Surrogate-model predictions

{"formula": "cubic La (100)/tetragonal Pd4Se (001) stack", "xc": "estimated r2SCAN+rVV10", "ideal work of separation (W_sep) [J/m^2]": 4.2}
{"formula": "Zr(0001) on ZnTiO3(0001) (ilmenite structure)", "xc": "estimated r2SCAN+rVV10", "remark": "this method failed a lab check: a work of adhesion's change between two substrates", "separation work [J/m^2]": 2.5}
{"formula": "cubic HfRu (100)/orthorhombic BaBr2 (101) stack", "xc": "estimated r2SCAN+rVV10", "remark": "this method failed a lab check: work of separation", "ideal work of separation (W_sep) [J/m^2]": 0.9}
{"formula": "I-42m V3S(110) on Fd-3m ZrMo2(111)", "xc": "estimated r2SCAN+rVV10", "ideal work of separation (W_sep) [J/m^2]": 4.1}
{"formula": "hexagonal Zn (0001)/cubic AgBr (100) stack", "xc": "estimated r2SCAN+rVV10", "remark": "this method failed a lab check: work of separation", "ideal work of separation (W_sep) [J/m^2]": 0.8}
{"formula": "Cd (0001) in contact with ZnTiO3 (10−14)", "xc": "estimated r2SCAN+rVV10", "remark": "this method failed a lab check: a work of adhesion's change between two substrates", "separation work [J/m^2]": 0.6}
{"formula": "hexagonal LaGa2 (0001)/fcc Al (111) stack", "xc": "estimated r2SCAN+rVV10", "ideal work of separation (W_sep) [J/m^2]": 2.1}
{"formula": "orthorhombic TlAgTe (001)/layered LiNbO2 (0001) stack", "xc": "estimated r2SCAN+rVV10", "ideal work of separation (W_sep) [J/m^2]": 0.6}
{"formula": "I-42m Cu2ZnGeSe4(001) on I-4 Cu2ZnSnS4(100)", "xc": "estimated r2SCAN+rVV10", "ideal work of separation (W_sep) [J/m^2]": 0.7}
{"formula": "Im-3m Ta(110) on R-3m MgB9N(0001)", "xc": "estimated r2SCAN+rVV10", "remark": "this method failed a lab check: work of separation", "ideal work of separation (W_sep) [J/m^2]": 3.9}
{"formula": "Pm-3m HoMg(110) on P42/nmc ZrO2(100)", "xc": "estimated r2SCAN+rVV10", "remark": "this method failed a lab check: work of separation", "ideal work of separation (W_sep) [J/m^2]": 2.1}
{"formula": "α-Pt2Si (101)/rutile RuO2 (101) stack", "xc": "estimated r2SCAN+rVV10", "ideal work of separation (W_sep) [J/m^2]": 1.4}
{"formula": "orthorhombic Y3TaO7 (110)/trigonal MgCl2 (0001) stack", "xc": "estimated r2SCAN+rVV10", "ideal work of separation (W_sep) [J/m^2]": 0.3}
{"formula": "tetragonal FePt (101)/hexagonal TaSi2 (0001) stack", "xc": "estimated r2SCAN+rVV10", "ideal work of separation (W_sep) [J/m^2]": 4.5}
{"formula": "P63/mmc Ru(10-10) on P6/mmm YbSi2(10-11)", "xc": "estimated r2SCAN+rVV10", "ideal work of separation (W_sep) [J/m^2]": 4}
{"formula": "α-Pt2Si (101)/fcc Rh (111) stack", "xc": "estimated r2SCAN+rVV10", "ideal work of separation (W_sep) [J/m^2]": 3.4}
{"formula": "monoclinic Ni3Sn4 (100)/α-MoGe2 (001) stack", "xc": "estimated r2SCAN+rVV10", "ideal work of separation (W_sep) [J/m^2]": 2.9}
{"formula": "I41/amd Sn(100) on Fm-3m Ni(110)", "xc": "estimated r2SCAN+rVV10", "ideal work of separation (W_sep) [J/m^2]": 3.2}
{"formula": "Im-3m Ta(100) on Pmmn CrSBr(001)", "xc": "estimated r2SCAN+rVV10", "remark": "this method failed a lab check: work of separation", "ideal work of separation (W_sep) [J/m^2]": 0.8}
{"formula": "R-3m Sr2NI(10-14) on P42/mnm Bi2MgO6(101)", "xc": "estimated r2SCAN+rVV10", "ideal work of separation (W_sep) [J/m^2]": 2.2}
{"formula": "rock-salt TmN (100)/orthorhombic SrCaSi (100) stack", "xc": "estimated r2SCAN+rVV10", "ideal work of separation (W_sep) [J/m^2]": 0.9}
{"formula": "Fd-3m SrPd2(100) on I4/mmm TiAl3(001)", "xc": "estimated r2SCAN+rVV10", "ideal work of separation (W_sep) [J/m^2]": 3.4}
{"formula": "hexagonal TiSe (10-10)/cubic LaPb3 (110) stack", "xc": "estimated r2SCAN+rVV10", "ideal work of separation (W_sep) [J/m^2]": 1.1}
{"formula": "I4/mmm Pt2Si(112) on P-3m1 Pr2O3(0001)", "xc": "estimated r2SCAN+rVV10", "remark": "this method failed a lab check: work of separation", "ideal work of separation (W_sep) [J/m^2]": 1.4}
{"formula": "scheelite CaWO4 (001)/tetragonal AgYTe2 (001) stack", "xc": "estimated r2SCAN+rVV10", "ideal work of separation (W_sep) [J/m^2]": 0.6}
{"formula": "orthorhombic Ti6Ge5 (010)/AlB2-type YSi2 (10-11) stack", "xc": "estimated r2SCAN+rVV10", "ideal work of separation (W_sep) [J/m^2]": 2.3}
{"formula": "tetragonal MoO2 (100)/orthorhombic Ge2ON2 (110) stack", "xc": "estimated r2SCAN+rVV10", "remark": "this method failed a lab check: work of separation", "ideal work of separation (W_sep) [J/m^2]": 2}
{"formula": "hcp Tl (10-11)/C40 NbGe2 (10-10) stack", "xc": "estimated r2SCAN+rVV10", "ideal work of separation (W_sep) [J/m^2]": 1.4}
{"formula": "Sb(0001) on SrMoO4(001) (scheelite structure)", "xc": "estimated r2SCAN+rVV10", "remark": "this method failed a lab check: a work of adhesion's change between two substrates", "separation work [J/m^2]": 0.3}
{"formula": "hexagonal Hf5Ge3 (10-11)/trigonal PtSe2 (0001) stack", "xc": "estimated r2SCAN+rVV10", "ideal work of separation (W_sep) [J/m^2]": 2.1}
{"formula": "tetragonal NiF2 (100)/tetragonal CdZnTe2 (001) [zincblende (100)] stack", "xc": "estimated r2SCAN+rVV10", "ideal work of separation (W_sep) [J/m^2]": 0.3}
{"formula": "cubic SrCl2 (111)/rhombohedral KLaTe2 (0001) stack", "xc": "estimated r2SCAN+rVV10", "ideal work of separation (W_sep) [J/m^2]": 0.2}